Estimated by a model fitted to DFT

Compound & Method & Remark & Result \\
\hline
tetragonal Ta2Se(001) covered by cubic TmIn3(110) & ML-r2SCAN+rVV10 & - & work of separation per unit area 0.87 J m-2 \\
hexagonal ZnO(0001)A covered by hexagonal Hf(0001) & ML-r2SCAN+rVV10 & this method failed a lab check: work of separation & work of separation per unit area 5.4 J m-2 \\
orthorhombic InPO4(011) covered by tetragonal CuBSe2(101) & ML-r2SCAN+rVV10 & - & work of separation per unit area 0.78 J m-2 \\
tetragonal CuBSe2(110) covered by monoclinic Ga4GeO8(001) & ML-r2SCAN+rVV10 & - & work of separation per unit area 0.92 J m-2 \\
rhombohedral TlSbTe2(10-14) covered by tetragonal K2MgH4(001) & ML-r2SCAN+rVV10 & - & work of separation per unit area 0.3 J m-2 \\
SiO2(101) (I-42d) covered by cubic Ag(111) & ML-r2SCAN+rVV10 & this method failed a lab check: work of separation & work of separation per unit area 1.59 J m-2 \\
cubic Cu(110) covered by hexagonal AuSn(10-10) & ML-r2SCAN+rVV10 & - & work of separation per unit area 2.24 J m-2 \\
cubic LuRh2(100) covered by orthorhombic PtGe(001) & ML-r2SCAN+rVV10 & - & work of separation per unit area 3.2 J m-2 \\
cubic ScRh3(110) covered by tetragonal NbTe4(110) & ML-r2SCAN+rVV10 & - & work of separation per unit area 2.17 J m-2 \\
Pt(111)/TiO2(110) (brookite structure) & ML-r2SCAN+rVV10 & this method failed a lab check: a work of adhesion's change between two substrates & interface separation energy 0.86 J m-2 \\
orthorhombic InBr(010) covered by tetragonal Ca4P2O(001) & ML-r2SCAN+rVV10 & - & work of separation per unit area 0.75 J m-2 \\
hexagonal YGa2(0001) covered by cubic Co2FeAl(111) & ML-r2SCAN+rVV10 & - & work of separation per unit area 4.12 J m-2 \\
rhombohedral YOF(01-12) covered by cubic Ni(111) & ML-r2SCAN+rVV10 & this method failed a lab check: work of separation & work of separation per unit area 1.15 J m-2 \\
Fm-3m SnTe(100) on Pnnm CaBr2(010) & ML-r2SCAN+rVV10 & - & work of separation per unit area 0.32 J m-2 \\
Pmn21 Cu2ZnSiS4(010) on Fm-3m ZrO2(111) & ML-r2SCAN+rVV10 & - & work of separation per unit area 0.74 J m-2 \\
Pbam Ru5Si3(010) on I4/mcm Hf2Si(211) & ML-r2SCAN+rVV10 & - & work of separation per unit area 4.79 J m-2 \\
hexagonal Hf(0001) covered by hexagonal NbSi2(0001) & ML-r2SCAN+rVV10 & - & work of separation per unit area 4.42 J m-2 \\
trigonal CaCd2Sb2(0001) covered by cubic YB12(111) & ML-r2SCAN+rVV10 & this method failed a lab check: work of separation & work of separation per unit area 1.27 J m-2 \\
Fm-3m NdS(100) on P-6m2 TaN(11-20) & ML-r2SCAN+rVV10 & - & work of separation per unit area 2.08 J m-2 \\
hexagonal BaAg5(10-10) covered by cubic TbTe(100) & ML-r2SCAN+rVV10 & - & work of separation per unit area 1.05 J m-2 \\
monoclinic TaSe3(001) covered by tetragonal Ta5Si3(110) & ML-r2SCAN+rVV10 & - & work of separation per unit area 2.47 J m-2 \\
cubic PbSe(100) covered by hexagonal MoTe2(0001) & ML-r2SCAN+rVV10 & - & work of separation per unit area 0.38 J m-2 \\
cubic BeS(100) covered by hexagonal LiPd(0001) & ML-r2SCAN+rVV10 & this method failed a lab check: work of separation & work of separation per unit area 1.43 J m-2 \\
triclinic Ca2V2O7(001) covered by orthorhombic Cu3Ge(100) & ML-r2SCAN+rVV10 & this method failed a lab check: work of separation & work of separation per unit area 0.62 J m-2 \\